crystal & symmetry & theory & result \\
\hline
Pmn21 Cu2CdSiS4(010) on P63/mmc MoTe2(0001) & - & ML-r2SCAN+rVV10 & minimum distance across the interface d$_{min}$ 3.43 Å \\
Ac2Ge2O7 & P41212 & ML-r2SCAN and HSE06 & largest longitudinal open-circuit electric field per unit uniaxial stress 1 mV m/N \\